Estimated by a model fitted to DFT

compound; method; remark; result
tetragonal RbN3(001) deposited on tetragonal PbF4(001); ML-predicted r2SCAN+rVV10; -; work of separation per unit area 0.9 J m⁻²
cubic Pb(111) deposited on cubic NdMg2(111); ML-predicted r2SCAN+rVV10; -; work of separation per unit area 1.6 J m⁻²
Pd(111) on a WSi2(110) (molybdenum disilicide type) substrate; ML-predicted r2SCAN+rVV10; this method has passed no lab check, and failed one on pairs that react; interface separation energy 4.3 J m⁻²
hexagonal YSi2(10-11) deposited on hexagonal MoP(0001); ML-predicted r2SCAN+rVV10; -; work of separation per unit area 4 J m⁻²
hexagonal LaCu2(0001) deposited on tetragonal RuO2(110); ML-predicted r2SCAN+rVV10; -; work of separation per unit area 3.9 J m⁻²
Cr(110) on a ZrC(110) (rock salt type) substrate; ML-predicted r2SCAN+rVV10; this method has passed no lab check, and failed one on pairs that react; interface separation energy 4.5 J m⁻²
cubic BaZrO3(110) deposited on tetragonal BaHfN2(001); ML-predicted r2SCAN+rVV10; -; work of separation per unit area 0.6 J m⁻²
orthorhombic Sr3Sn2O7(100) deposited on cubic ZnCr2O4(100); ML-predicted r2SCAN+rVV10; -; work of separation per unit area 1.7 J m⁻²
Rh(111) on a Ta-terminated Ta2B(001) (CuAl2 type) substrate; ML-predicted r2SCAN+rVV10; this method has passed no lab check, and failed one on pairs that react; interface separation energy 6.1 J m⁻²
cubic TiW(100) [bcc (100)] deposited on tetragonal Y2BiO2(001); ML-predicted r2SCAN+rVV10; -; work of separation per unit area 2.6 J m⁻²
Os(0001) on a La2SiO5(100) (X1 oxyorthosilicate type) substrate; ML-predicted r2SCAN+rVV10; this method failed a lab check: a work of adhesion's change between two substrates; interface separation energy 1 J m⁻²
rhombohedral BaNiF6(11-20) deposited on rhombohedral Ba2PCl(10-14); ML-predicted r2SCAN+rVV10; -; work of separation per unit area 2.5 J m⁻²